| compound | symmetry | system | theory | remark | result |
|---|---|---|---|---|---|
| F-43m DyNiSb(110) on F-43m InP(111)B | - | - | ML-r²SCAN+rVV10 with HSE06 band edges | 4f levels left out | VBO (DyNiSb relative to InP) 0.8 eV |
| Ba6LiS5 | P-3m1 | (10-10) facet | ML-PBEsol | - | surface energy per unit area 0.5 J m⁻² |
| NaIrGe | P4/nmm | - | ML-r²SCAN | - | resistivity ρ at 300 K 31 uOhm cm |
| BaS8 | C2 | - | ML-r²SCAN+D4 | - | predicted bandgap energy 1.8 eV |
| Sr2ZnTeO6 | I4/m | (231) facet | ML-r²SCAN+U | - | ionization potential (IP) 5.3 eV |
| Sr(001) on MgGa2O4(001) (spinel structure) | - | - | ML-r²SCAN+rVV10 with HSE06 band edges | - | Ec − EF at the interface 0.2 eV |
| amorphous Ge0.62S0.32Te0.06 | - | - | ML-r²SCAN with HSE06's shift | a learned potential made the glass; this method failed a lab check | predicted E_Tauc 0.5 eV |
| interface of SrSnxTi1−xO3 (x = 0.25) with BiInO3, strained to LaAl0.25Sc0.75O3 (001) | - | - | an ML model of a dielectric-dependent hybrid with spin–orbit coupling | this method failed a lab check | CBO (BiInO3 relative to SrSn0.25Ti0.75O3) 0.7 eV |
| Nb3Mo8Ir16 | I4/mmm | - | ML-r²SCAN | - | G-modulus 182 GPa |
| Sr2MgTi3O9 | P4/mmm | - | ML-r²SCAN+U | without LO-TO splitting | maximum zone-center phonon frequency (no LO-TO splitting) 822 cm-1 |
| CdMg2Se3 | Cc | at 300 K | ML-r²SCAN+rVV10 | - | isotopically pure lattice thermal conductivity 6 W/(m·K) |
| Fe3B | Cmcm | - | ML-r²SCAN | - | plasma frequency 4.7 eV |